Within ML-DFT-r2SCAN, orthorhombic calcium chromium silicide CaCrSi2 [#62] is found to have a plasma frequency of 1.98 eV.

Within ML-r²SCAN+U, rhombohedral silver magnesium manganese fluoride Ag2MgMnF6 [#160] (remark: without LO-TO splitting) is found to have a top zone-centre optical mode of 496 cm⁻¹.

Within ML-DFT-r2SCAN, rhombohedral Zr2Ta3Mn3Ni3 intermetallic [#166] is found to have a rigidity modulus of 86 GPa.

Ba vacancy migration in tetragonal barium orthotitanate [#139] (ion charge: 2, path: the easiest) was studied in ML-HSE06 on a learned potential's paths, where its diffusion barrier equals 1.97 eV.

tetragonal BaPdIn5 intermetallic [#123] was studied in ML-DFT-r2SCAN, where its ΔEf equals -0.42 eV atom⁻¹.

Within ML-DFT-r2SCAN, monoclinic barium platinum antimonide BaPt2Sb2 [#11] is found to have an electrical resistivity at 300 K of 38.0 uOhm cm.

amorphous Ge27As2Te61S10 was studied in ML-DFT-HSE06 (remark: a learned potential made the glass), where its predicted band gap excluding tail states equals 1.37 eV.

S on Te's site in Ge(TeO3)2 [P21/c] was studied in ML-r²SCAN with HSE06 band edges (remark: further charges may be stable), where its E(0/−1) - E_VBM equals 4.17 eV.

Within ML-DFT-r2SCAN, a Ti3Sr electrode on a-HfO2 (remark: a learned potential made the glass; this method failed a lab check) is found to have an effective work function of the metal on the dielectric of 3.24 eV.

Within ML-r²SCAN+rVV10, a-LaSiBON (37.3 at.% La, 3 at.% Si, 2.6 at.% B, 40 at.% O and 17.2 at.% N) (remark: a learned potential made the glass) is found to have a Young's modulus E of 73 GPa.

Within ML-DFT-HSE06, rhombohedral neptunium oxide Np7O12 [#148] is found to have a predicted energy band gap of 0.36 eV.

Within ML-DFT-r2SCAN, Sr2CuIrO6 [I4/m] (at 300 K) is found to have a lattice thermal conductivity κ_pure of isotopically pure material of 2.37 W/(m·K).

Within ML-DFT-r2SCAN, the hexagonal lanthanum platinum silicide LaPt2Si(10-13) surface [#194] is found to have a surface energy γ of 1.25 J/m².

cubic Sn3Nb6Hf15Ge16C2 [#221] was studied in ML-DFT-r2SCAN, where its ΔEf equals -0.57 eV atom⁻¹.

an Ag3Sn contact on ZnO(000-1) was studied in ML-r²SCAN with HSE06 band edges (remark: this method failed a lab check), where its n-type Schottky barrier equals 0.52 eV.

Within ML-DFT-r2SCAN, monoclinic lithium terbium tetraphosphate [#15] is found to have a static dielectric constant ε0 of 6.13.